Estimated by a model fitted to DFT

- Pm-3n Nb3Au(100)/Fm-3m BaSe(100) stack: ML-estimated r2SCAN+rVV10 (remark: this method failed a lab check: work of separation) ideal work of separation (W_sep) 1.1 J m-2
- Fm-3m TaN(100)/Pm-3m ZrRu(110) stack: ML-estimated r2SCAN+rVV10 ideal work of separation (W_sep) 3.6 J m-2
- R-3c GaBO3(10-11) on Fm-3m Mg2Sn(110): ML-estimated r2SCAN+rVV10 ideal work of separation (W_sep) 1.4 J m-2
- Pm-3m HfRu(110)/R-3c InF3(01-12) stack: ML-estimated r2SCAN+rVV10 (remark: this method failed a lab check: work of separation) ideal work of separation (W_sep) 2.1 J m-2
- P6/mmm TaB2(10-12)/Pm-3m TiRu(100) stack: ML-estimated r2SCAN+rVV10 ideal work of separation (W_sep) 5.4 J m-2
- Cmcm ZrSi2(021)/Fm-3m LaMg3(110) stack: ML-estimated r2SCAN+rVV10 ideal work of separation (W_sep) 2.5 J m-2
- Pm-3m ZrRu(110)/Fd-3m ScNi2(110) stack: ML-estimated r2SCAN+rVV10 ideal work of separation (W_sep) 3.9 J m-2
- Fm-3m AcH2(111)/Pm-3m Ti3AlC(110) stack: ML-estimated r2SCAN+rVV10 ideal work of separation (W_sep) 2 J m-2
- Pm-3m ScAl3(110)/P-421c Pd4Se(100) stack: ML-estimated r2SCAN+rVV10 ideal work of separation (W_sep) 4.4 J m-2
- Cmcm VB(111)/P-3m1 AgScSe2(0001) stack: ML-estimated r2SCAN+rVV10 (remark: this method failed a lab check: work of separation) ideal work of separation (W_sep) 1.4 J m-2
- P42/n Zr3Si(100)/Cmc21 MoP2(021) stack: ML-estimated r2SCAN+rVV10 ideal work of separation (W_sep) 3.4 J m-2
- Pm-3m K3OI(100)/R-3 MnTiO3(10-14) stack: ML-estimated r2SCAN+rVV10 ideal work of separation (W_sep) 1.2 J m-2